At the ML-DFT-HSE06 level, a F-for-O substitution (F_O) in rhombohedral barium zirconium oxide Ba2Zr7O16 [R-3] (remark: further charges may be stable) shows a transition level ε(+1/0) measured from the VBM of 4.98 eV.

At the ML-HSE06 on a learned potential's paths level, S migration by the interstitial mechanism in Cd4Te3S [P-43m] (path: the easiest) shows a diffusion energy barrier of 0.61 eV.